Surrogate-model predictions for real and hypothetical materials (not calculations).

With ML-r2SCAN meta-GGA, we obtain for ScPd2Ga on CdS(0001) an interface energy of -0.70 J/m². With ML-r2SCAN meta-GGA, we obtain for TaC deposited on 3C-SiC(001) an interface energy of 2.37 J/m². With ML-r2SCAN meta-GGA, we obtain for Mo3Si deposited on BP(110) an interface energy of 2.02 J/m². With ML-r2SCAN meta-GGA, we obtain for Mo3Ga on Si(111), with segregated Ga an interface energy of 0.95 J/m². Calculations on Fe5Si3 deposited on 4H-SiC(0001) with ML-r2SCAN meta-GGA yield an interface energy of 2.55 J/m². With ML-r2SCAN meta-GGA, we obtain for Hf5Si3 deposited on Si(001), with interfacial Sb an interface energy of 1.08 J/m². With ML-r2SCAN meta-GGA, we obtain for Sc on ZnO(0001) an interface energy of -7.10 J/m². Calculations on Hf2Pd deposited on ZnS(110) with ML-r2SCAN meta-GGA yield an interface energy of -0.02 J/m². Calculations on Pt2Sn3 deposited on InP(001) with ML-r2SCAN meta-GGA yield an interface energy of 0.76 J/m². With ML-r2SCAN meta-GGA, we obtain for NbO deposited on SiGe(110) an interface energy of -0.04 J/m². Calculations on Ni3B on ZnSe(110) with ML-r2SCAN meta-GGA yield an interface energy of 1.55 J/m². Calculations on W2B on BAs(001) with ML-r2SCAN meta-GGA yield an interface energy of 2.15 J/m².